Estimates, from a fitted model

# ML-estimated E_g [electronvolts]
HoMnO2.76Na0.24 is 3.2
WSe₁.₉S₀.₁ is 1.6
Sr2MgAs2 is 1.6
FeInTl₂Te₄ is 0.67
SnCdAl₂As₄ [I4̄2m, no. 121] is 1.4
IrAg₂O₃ is 0.59
SrSb0.9As0.1Se2F is 1.2
Li2Nb4O11 is 3.7